{"formula": "Ba4PdO3", "sg": "Pmm2", "xc": "ML-r²SCAN", "estimated band gap [eV]": 0.27}
{"formula": "KIn5S8", "sg": "Cm, No. 8", "xc": "ML-r2SCAN+rVV10", "shear modulus [GPa]": 18.9}
{"formula": "RuPd7Pt4", "sg": "P42/mcm", "xc": "ML-HSE", "estimated band gap [eV]": 0.00}
{"formula": "Zn (zinc metal)", "sg": "R-3m, No. 166", "case": "single phosphorus impurity atom", "xc": "ML-r2SCAN+rVV10", "heat of solution from its element [eV]": 0.75}
{"formula": "InAlAs (In content 43.75%)/In0.375Ga0.625As0.0625Sb0.9375 (substrate: InP(001))", "xc": "ML-HSE06 + SOC", "remark": "this method failed a lab check", "electron barrier from the first layer into the second [eV]": 0.05}
{"formula": "CuCrHfS4", "sg": "Cm", "case": "Cu on S's site", "xc": "ML-HSE", "remark": "further charges may be stable", "transition level above valence band (0/-1) [eV]": 1.38}
{"formula": "β-Al1.5In0.25Ga0.25O3/β-(Al0.375Ga0.625)2O3 (substrate: β-Al0.75Ga1.25O3(010))", "xc": "an ML model of a dielectric-dependent hybrid + SOC", "remark": "this method failed a lab check", "hole barrier from the first layer into the second [eV]": -0.22}
{"formula": "amorphous In0.8La0.2O1.5 on Ge", "xc": "ML-r2SCAN with hybrid band edges", "remark": "a learned potential made the glass; this method failed a lab check", "electron barrier [eV]": -0.22}
{"formula": "NaB6 (0001) surface", "sg": "P6/mmm, No. 191", "xc": "an ML model of the study of adsorption in HSE06 (starting from r2SCAN's structures)", "adsorption energy of H by HSE06 [eV]": -0.90}
{"formula": "BaCu2S2", "sg": "P21/c, No. 14", "case": "S vacancy (V_S)", "xc": "ML-HSE", "remark": "further charges may be stable", "transition level above valence band (0/-1) [eV]": 1.97}
{"formula": "CaMg6Al", "sg": "Amm2, No. 38", "xc": "ML-r²SCAN", "bulk modulus [GPa]": 37.4}
{"formula": "non-crystalline Si55P26N19 (ρ = 2.938 g/cm³)", "xc": "ML-r2SCAN+rVV10", "remark": "a learned potential made the glass", "formation energy [eV/atom]": -0.17}
{"formula": "Pn-3m cuprous oxide (110)/I-42d copper indium sulfide (110) interface", "xc": "ML-r2SCAN+rVV10 with HSE06 band edges", "valence offset (film less substrate) [eV]": 0.05}
{"formula": "crystalline W3YN4/amorphous alumina interface", "xc": "ML-r²SCAN", "remark": "a learned potential made the glass; this method failed a lab check", "effective work function [eV]": 4.08}
{"formula": "ZrO2-terminated barium zirconate (001)/zinc(0001) interface", "xc": "ML-r2SCAN+rVV10", "remark": "this method failed a lab check", "work of separation [J/m²]": 0.78}
{"formula": "palladium(100)/single-layer indium monoselenide", "xc": "ML-r2SCAN+rVV10 with HSE06 band edges", "remark": "this method failed a lab check", "electron barrier [eV]": 0.65}
{"formula": "Ni3Si on diamond(110)", "xc": "ML-r²SCAN", "interface energy [J/m²]": 4.02}
{"formula": "Sb in Cu at 750 K", "xc": "ML-r²SCAN", "free energy of segregation to grain boundaries [eV]": -0.71}
{"formula": "MgGa2 contact to zinc oxide (000-1)", "xc": "ML-r²SCAN", "interface energy [J/m²]": -2.47}
{"formula": "GaAsP (P content 31.25%)/AlAsP (P content 68.75%) (substrate: GaAs(001))", "xc": "ML-HSE06 + SOC", "remark": "this method failed a lab check", "hole barrier from the first layer into the second [eV]": 0.71}
{"formula": "Y2Si2O7", "sg": "P21/m", "case": "Zr on Y's site", "xc": "ML-HSE", "remark": "further charges may be stable", "transition level above valence band (+1/0) [eV]": 5.30}
{"formula": "largely disordered Hf3Cr/amorphous hafnium silicate interface", "xc": "ML-r²SCAN", "remark": "a learned potential made the glass; this method failed a lab check", "effective work function [eV]": 3.86}
{"formula": "Li2Rb3KNb2O8 (02-21) surface", "sg": "R3, No. 146", "xc": "ML-r²SCAN", "surface energy [J/m2]": 0.41}
{"formula": "Pbam Ti9Se2(010)/P3221 silica(10-10)", "xc": "ML-r2SCAN+rVV10 with HSE06 band edges", "remark": "this method failed a lab check", "electron barrier [eV]": 2.72}